Surrogate-model predictions

Fm-3m YP(100) on Fm-3m HgPo(100) by estimated r2SCAN+rVV10 => work of separation 0.9 J m-2
orthorhombic Ag2SO4 (001) covered by bcc Mo (111) by estimated r2SCAN+rVV10 (remark: this method failed a lab check: work of separation) => work of separation 2.3 J m-2